The numbers that follow are not calculations or measurements: all are machine-learned estimates of what the specified method would give. Some random noise has been added.

Modelling an extra S atom between lattice sites and one Pt atom in place of a host Zr atom in adjacent positions in the ZrSiO4 lattice with surrogate HSE06, one finds that the complex binding energy (sum of the two neutral formation energies minus that of the neutral pair) is 3.3 eV.
Note that the surrogate HSE06 defect-pair binding energy (all species neutral, positive for attraction) for the 1NN complex of a single Hf atom replacing In with the Au_Zn substitutional defect in InGaZnO4 (P2/m) is 1.95 eV.
Modelling a complex of the Pt-on-W substitution and an extra H atom between lattice sites at nearest-neighbour separation in WSe2 (P63/mmc) with surrogate HSE06, one finds that the neutral-pair binding energy is 1.0 eV.
Surrogate HSE06 puts the neutral complex binding energy for BN (P63/mmc) with the P_B substitutional defect sitting right next to the Mg_B substitutional defect at 4.94 eV.
The surrogate HSE06 pair dissociation energy (energy needed to split the neutral pair into isolated neutral defects) for a defect pair in monolayer MoTe2 with a single Ag adatom next to an added Zn atom on top of the layer is 1.27 eV.
Here the pairing energy (isolated neutral defects minus neutral pair, positive if bound) for a single Br atom replacing As and substitutional C on the As site on neighbouring sites in In0.5Ga0.5As, with In and Ga in alternate (001) planes (the real alloy is mostly random) is given by surrogate HSE06 as 1.2 eV.
What does surrogate HSE06 give for the binding energy (separated minus paired, all defects neutral) of a defect pair in wurtzite ZnO with a vacancy on the Zn sublattice next to S at an interstitial site? 3.8 eV.
Our surrogate HSE06 estimate of the association energy (energy released on pairing, with all species neutral) for one N atom in place of a host S atom with a single Te atom replacing S as its nearest neighbour in ZnS is 0.95 eV.
We report the surrogate HSE06 neutral-pair binding energy for zinc-blende GaSb with an interstitial Zr atom sitting right next to an interstitial H atom as 1.8 eV.
Based on surrogate HSE06, the neutral complex binding energy for the first-neighbour pair formed by F at an interstitial site and one Na atom in place of a host Al atom in θ-Al2O3 is estimated at 2.5 eV.
For a single Ag interstitial in the first coordination shell of Cr occupying one Ga site in In0.5Ga0.5As, with In and Ga in alternate (001) planes (the real alloy is mostly random), the surrogate HSE06 pair stabilization energy (energy saved by combining two neutral defects into a neutral complex) is 0.6 eV.
Surrogate HSE06 pair dissociation energy (energy needed to split the neutral pair into isolated neutral defects) for the Ge vacancy directly beside a single Ga atom replacing Ge in quartz-type GeO2: 2.93 eV.
For Bi substituting for O as a nearest neighbour of the Ni interstitial in Al2O3 (R-3c), the pairing energy (isolated neutral defects minus neutral pair, positive if bound) at the surrogate HSE06 level of theory is about 4.8 eV.
Based on surrogate HSE06, the binding energy (drop in energy from two distant neutral defects to one neutral pair) for a pair of adjacent defects in α-Al2O3 comprising the Pd interstitial and the Cu_i defect is estimated at 1.5 eV.
For the Ni_W substitutional defect adjacent to an added Ru atom on top of the layer in monolayer WSe2, the surrogate HSE06 binding energy (energy released when two neutral defects form a neutral pair) is about 3.3 eV.
When Sc at an interstitial site and La on the Zr sublattice in adjacent positions in the HfZrO4 lattice is treated with surrogate HSE06, the binding energy (cost of moving the two defects far apart, all species neutral) is about 5.3 eV.
Property: pairing energy (isolated neutral defects minus neutral pair, positive if bound); system: an interstitial Zn atom paired with the Sb-on-O substitution at nearest-neighbour distance in rhombohedral LaAlO3; surrogate HSE06 value: about 4.1 eV.
